Rough figures, taken from calculations and perturbed at random

Formula & Space group & System & Functional & Remark & Result \\
\hline
monoclinic HfO2 & P21/c & Y_Hf-Li_i pair & approximate HSE06 & some electrons of Y_Hf–Li_i(-2) may be the host's own & transition level above valence band (0/-2) 5.45 eV \\
wurtzite GaN & - & nearest-neighbor pair of P in place of one N atom and C substituting for Ga & approximate HSE06 & C_Ga–P_N(+1) can rearrange into a lower defect; C_Ga–P_N can rearrange into a lower defect; at or just beyond a band edge in HSE06 & location of ε(+1/0) above the valence band edge 3.5 eV \\